Si2N2O(100) grown on SrBr2(110) was studied in ML-r2SCAN+rVV10 (remark: this method failed a lab check), where its work per unit area to separate the interface into two free surfaces equals 1.47 J m⁻².

In0.5Ga0.5Sb/In0.3125Al0.6875As0.5Sb0.5 on AlAs(001) was studied in ML-HSE06 + SOC (remark: this method failed a lab check), where its band offset VBM(first layer) − VBM(second layer) equals 0.86 eV.

the ZrNi/Ga2AsP(001) contact was studied in ML-r²SCAN, where its interface energy equals -0.30 J m⁻².

Within ML-r²SCAN, MnRh4Zn2Sn (space group Cm) is found to have a Drude plasma energy ħΩ_p of 3.54 eV.

Within ML-r2SCAN+rVV10, TiN(001) in contact with Na2O(111) (remark: this method failed a lab check) is found to have a reversible work per unit area to separate the interface into two free surfaces of 0.62 J m⁻².

Within ML-HSE06, the (311) surface plane of Tl3Co2F7 (space group C2) (from the bulk band edges) is found to have an IP of 6.12 eV.

melt-quenched amorphous Si–Al–O–N (24.6 at.% Si, 16.4 at.% Al, 29.5 at.% O and 29.5 at.% N) was studied in ML-r2SCAN with HSE06's shift (remark: a learned potential made the glass; this method failed a lab check), where its estimated Tauc gap equals 5.10 eV.

Within ML-r2SCAN+U+rVV10, Pb2TiF8 (space group P-1) is found to have a valence-band hole effective mass of 2.50 mₑ.

W2MoO7 (space group P21) was studied in ML-r2SCAN+U, where its estimated energy band gap equals 0.32 eV.

melt-quenched amorphous Sn–In–Al–O (26.1 at.% Sn, 4.9 at.% In, 3.8 at.% Al and 65.2 at.% O) was studied in ML-r²SCAN (remark: a learned potential made the glass), where its ε(0) equals 14.4.

a-FeCoSiB (atomic ratio Fe:Co:Si:B = 59:20:10:11) was studied in ML-r²SCAN (remark: a learned potential made the glass), where its E_form equals -0.02 eV atom⁻¹.

Within ML-r2SCAN+rVV10, RbYCdCl6 (space group P-31c) is found to have a valence-band hole effective mass of 11.7 mₑ.

amorphous Si60Ba23B17 oxide was studied in ML-r2SCAN with HSE06's shift (remark: a learned potential made the glass; this method failed a lab check), where its estimated Tauc gap equals 6.46 eV.

The (311) surface plane of Gd3AlSi (space group Cmmm) was studied in ML-r²SCAN, where its vacuum work function equals 3.36 eV.

The (100) surface plane of Zr2Bi (space group Fm-3m) was studied in ML-r2SCAN+rVV10, where its vacuum work function equals 3.48 eV.

Within ML-r2SCAN+D4, LaI2Cl (space group I4/m) is found to have an incompressibility of 22.1 GPa.

Within ML-r²SCAN, melt-quenched amorphous Mg–Si–Al–O (16.5 at.% Mg, 15.7 at.% Si, 8 at.% Al and 59.8 at.% O) (remark: a learned potential made the glass) is found to have an estimated E_g including tail states of 4.21 eV.

The (11-1) surface plane of Ta7O13 (space group P-1) was studied in ML-r2SCAN+U+rVV10, where its IP equals 4.43 eV.

The (112) surface plane of Ca3Pd7Ge4 (space group C2/m) was studied in ML-r²SCAN, where its vacuum work function equals 3.89 eV.

Neutral V_Sn in MgFeSn2O6 (space group P1) (Sn-rich limit) was studied in ML-r2SCAN+U, where its E_form equals 3.92 eV.

Within ML-r2SCAN+rVV10 with HSE06 band edges, the rock-salt NbN(100)/CrN(100) interface (remark: this method failed a lab check) is found to have an n-SBH of 0.34 eV.

Within ML-r2SCAN+rVV10, melt-quenched amorphous AsSbSe (atomic ratio As:Sb:Se = 28:40:32) (remark: a learned potential made the glass) is found to have an elastic modulus of 25.1 GPa.

Na2TiN2 (space group C2/c) was studied in ML-r²SCAN, where its estimated energy band gap equals 2.05 eV.

Within ML-r2SCAN+rVV10 with HSE06 band edges, the CrB4(001)/La2SiO5(010) interface (remark: this method failed a lab check) is found to have an n-SBH of 2.57 eV.

2L-ScCl(OH)2 was studied in ML-r2SCAN+rVV10 (remark: this method failed a lab check), where its energy per unit area required to separate the layers equals 0.633 J m⁻².

Li2TiO3 (lithium metatitanate) (space group C2/c) was studied in ML-r²SCAN, where its static relative permittivity equals 35.5.

The (01-13) surface plane of Pd3YBi2 (space group P-3m1) was studied in ML-r2SCAN+rVV10, where its γ_surf equals 0.98 J m⁻².

Within ML-HSE06 + SOC, In0.1875Al0.0625Ga0.75As/Ge on InP(110) (remark: this method failed a lab check) is found to have a band offset VBM(first layer) − VBM(second layer) of -0.58 eV.

La5GdY2O12 (space group C2/m) was studied in ML-r²SCAN, where its CBM effective mass equals 0.81 mₑ.

The (101) surface plane of Ba8PtIn2 (space group C2/m) was studied in ML-r²SCAN, where its γ_surf equals 0.38 J m⁻².

AlS (aluminium monosulfide) (space group Pnma) was studied in ML-r²SCAN, where its valence-band hole effective mass equals 0.92 mₑ.

Within ML-r²SCAN, As in W at 600 K is found to have an intergranular segregation free energy of -1.87 eV.